Machine-learning estimates, not calculations

- film of Pd(001) on C49-type TiSi2(010): estimated r2SCAN+rVV10 (remark: this method has passed no lab check, and failed one on pairs that react) work of separation 4.52 J/m²
- film of Al(111) on MgTiO3(10−14): estimated r2SCAN+rVV10 (remark: this method failed a lab check: a work of adhesion's change between two substrates) work of separation 0.91 J/m²
- Pm-3m YPt3(100) on P213 PtAl(110): estimated r2SCAN+rVV10 work of separation 3.92 J/m²
- BaCu2O2(001)/Rb2HgO2(001): estimated r2SCAN+rVV10 work of separation 1.03 J/m²
- R-3c Cr2O3(01-12) on P63mc AlN(10-10): estimated r2SCAN+rVV10 work of separation 3.02 J/m²
- Pm-3m LuMg(100) on I-42d AgInSe2(101): estimated r2SCAN+rVV10 (remark: this method failed a lab check: work of separation) work of separation 3.22 J/m²
- ZrSi(001)/LiGa(111): estimated r2SCAN+rVV10 work of separation 1.48 J/m²
- Cu(110)/BaBiO3(010): estimated r2SCAN+rVV10 (remark: this method failed a lab check: work of separation) work of separation 1.99 J/m²
- HgCdTe2(001) [zincblende (100)]/YF3(010): estimated r2SCAN+rVV10 work of separation 0.24 J/m²
- SrCl2(111)/Ag4SiO4(111): estimated r2SCAN+rVV10 work of separation 0.63 J/m²
- TiGa3(001)/ZnGa2S4(100): estimated r2SCAN+rVV10 (remark: this method failed a lab check: work of separation) work of separation 1.37 J/m²
- HoTl(100)/fcc Co(100): estimated r2SCAN+rVV10 work of separation 3.34 J/m²
- Cr(100)/ZrTe2(0001): estimated r2SCAN+rVV10 work of separation 1.04 J/m²
- PtSi(100)/Gd2BiO2(101): estimated r2SCAN+rVV10 work of separation 1.73 J/m²
- I4/mcm Ni2B(211) on P63/mmc Ru(0001): estimated r2SCAN+rVV10 work of separation 4.83 J/m²
- C2/m NbAs2(20-1) on P-4m2 InGaP2(100) [zincblende (110)]: estimated r2SCAN+rVV10 (remark: this method failed a lab check: work of separation) work of separation 1.08 J/m²
- InBr(110)/AgI(110): estimated r2SCAN+rVV10 work of separation 0.39 J/m²
- SrHg(100)/Ba2NF(10-14): estimated r2SCAN+rVV10 (remark: this method failed a lab check: work of separation) work of separation 0.98 J/m²
- film of Cd(0001) on LiGaO2(010): estimated r2SCAN+rVV10 (remark: this method failed a lab check: a work of adhesion's change between two substrates) work of separation 0.66 J/m²
- Ba3GeO(010)/CaZnF4(001): estimated r2SCAN+rVV10 work of separation 1.03 J/m²
- Y2Si2O7(110)/Cu3TaSe4(110): estimated r2SCAN+rVV10 work of separation 0.62 J/m²
- Fm-3m Co2FeAl(110) on F-43m BeS(110): estimated r2SCAN+rVV10 (remark: this method failed a lab check: work of separation) work of separation 1.23 J/m²
- InAs(110)/CaTiO3(001): estimated r2SCAN+rVV10 work of separation 0.55 J/m²
- film of Pd(001) on Ti-terminated Ti3AlC2(0001): estimated r2SCAN+rVV10 (remark: this method has passed no lab check, and failed one on pairs that react) work of separation 5.76 J/m²